# Values estimated by a neural network for real and hypothetical materials (not simulated directly)

compound & symmetry & system & theory & solution enthalpy referenced to the pure solute element [eV] \\
\hline
Cu & Fm-3m & dilute Al solute & ML-r2SCAN & -0.76 \\
Fe & Fm-3m & dilute Ta solute & ML-r2SCAN & -0.10 \\
Hf & P63/mmc & dilute Ge solute & ML-r2SCAN & -0.63 \\
body-centered cubic Mo & - & Mg in dilute solid solution & ML-r2SCAN & 0.80 \\
Sr & I4/mmm, tetragonal & La in dilute solid solution & ML-r2SCAN & 0.63 \\
Al & P6$_{3}$/mmc, hexagonal & Ga in dilute solid solution & ML-r2SCAN & 0.36 \\
Zr & P6$_{3}$/mmc, hexagonal & Si in dilute solid solution & ML-r2SCAN & -0.98 \\
Zn & Fm$\bar{3}$m, cubic & V in dilute solid solution & ML-r2SCAN & 0.21 \\
Sb & R$\bar{3}$m, rhombohedral & Ge in dilute solid solution & ML-r2SCAN+rVV10 & 0.27 \\